Estimates, from a fitted model

# ML-estimated band gap [eV]; ML-estimated thermal conductivity [W m⁻¹ K⁻¹]; ML-estimated bulk modulus [GPa]
RhS3Y 1.08 3.37 110
Cu2Zn0.9Cd0.1SnS4 1.50 3.68 70
KInSiS4 3.39 1.24 22
Sr2Ta0.6Nb0.4InO6 3.82 2.59 150
Cl1.5Br4.5Pb4Se 2.57 0.344 26
La2ZnSe4 1.99 1.15 57
Tl2In2Se3S 1.63 0.54 27
Cs2SnHgTe4 1.11 0.396 15
NbHN2 2.17 8.0 140
Al0.02Ga3.98GeSe7 2.47 1.18 38
Bi2Se1.26Te1.74 0.24 1.07 40
KLaTe3Cd 2.00 0.80 20
Rb0.1Cs0.9Mg4Ga5Te12 1.71 1.02 24
Rb1.2Cs0.8TeBr4I2 1.76 0.371 13
RbEuBr3 2.96 0.83 18
Cs2AgBi0.14Sb0.86Br6 2.14 0.365 23